# Predictions of a model fitted to DFT for real and hypothetical materials

[ML-r2SCAN+rVV10] InPS2 (space group Pnma), (101) surface: ionization potential = 5.39 eV
[ML-DFT (r2SCAN)] Co₂GaZr₂ (space group P4/mbm): predicted band gap = 0.00 eV
[ML-r2SCAN+rVV10 with HSE06 band edges] hexagonal NdGa₂(0001)/palmierite-type Ba₃V₂O₈(0001) (remark: this method failed a lab check; 4f levels left out): electron barrier = 0.34 eV
[ML-r2SCAN with HSE06 band edges] GeO₈Y₄ (space group Pnma), N atom occupying an O lattice site (remark: further charges may be stable): transition level above valence band (+1/0) = 1.17 eV